Approximate values from a learned model (not simulated directly):

- Zr₂Ge₁₀O₂₃ in P3̄, no. 147: ML-r2SCAN meta-GGA average electron effective mass 0.74 m_0
- SrMg₂O₃ in Immm, no. 71: ML-r2SCAN, quasi-harmonic to first order mean linear thermal expansion coefficient at 300 K from r2SCAN 11.1 10⁻⁶/K
- crystalline TaWN₂/a-ZrO₂ stack: ML-r2SCAN meta-GGA (remark: a learned potential made the glass; this method failed a lab check) gate electrode EWF 4.40 eV
- CoSn (0001)/ZnV₂O₆ (001) interface: ML-r2SCAN+rVV10 with HSE06 band edges (remark: this method failed a lab check) n-type Schottky barrier height 0.75 eV
- SrZr₃O₄F₆ in C222, no. 21, at 300 K: ML-r2SCAN meta-GGA κ_L (isotopically pure) 2.02 W/(m·K)
- TeO2 in P212121, Fe on Te's site: ML-DD-RSH-CAM (remark: further charges may be stable) charge-state transition level (+/0) referenced to the VBM 0.29 eV
- Sn(SeO₃)₂ (tin(IV) selenite) in P2₁/c, no. 14, fluorine substituting for oxygen: ML-r2SCAN with HSE06 band edges (remark: further charges may be stable) charge-state transition level (+/0) referenced to the VBM 2.52 eV
- single-layer GeS in contact with Fe (110): ML-r2SCAN+rVV10 work of adhesion W_adh for rigid separation 3.27 J/m2
- C10H10Mg2O3 in P-1: ML-r2SCAN+rVV10 bulk elastic modulus 20.8 GPa
- Hf₃Pd₂Cu in P4/mmm, no. 123: ML-r2SCAN meta-GGA estimated bandgap energy 0.00 eV
- Nb (110)/YPtSb (110) interface: ML-r2SCAN+rVV10 (remark: this method failed a lab check) work of separation 2.84 J/m2
- In₀.₃₇₅Ga₀.₆₂₅As₀.₀₆₂₅Sb₀.₉₃₇₅/In₀.₀₆₂₅Al₀.₉₃₇₅Sb heterojunction, (001) orientation, at the in-plane lattice constant of GaSb: ML-HSE06 + SOC (remark: this method failed a lab check) conduction band offset E_c(In₀.₀₆₂₅Al₀.₉₃₇₅Sb) − E_c(In₀.₃₇₅Ga₀.₆₂₅As₀.₀₆₂₅Sb₀.₉₃₇₅) 0.64 eV